Rough figures, taken from calculations and perturbed at random

approximate HSE06 predicts that the Ga_Zr-Hf_Zr complex in monoclinic ZrO2 has an energy lowering upon pairing, Ga_Zr(-1) + Hf_Zr(0) → Ga_Zr–Hf_Zr(-1) of -0.11 eV.
approximate HSE06 predicts that a complex of substitutional B on the Si site and a single B atom replacing Si at nearest-neighbour separation in quartz (SiO2) (space group P3221) has a binding energy at E_F = mid-gap of -1.51 eV.